Values estimated by a neural network for materials that may not exist.

formula & space group & theory & result \\
\hline
Hf2TiGa3(10-10) surface & P-3m1, trigonal & ML-r2SCAN & energy of hydrogen adsorption with the regularized-restored SCAN (r²SCAN) functional -0.77 eV \\
LiSi3B2(11-1) surface & Cm, monoclinic & ML-r2SCAN & surface formation energy 1.32 J m⁻² \\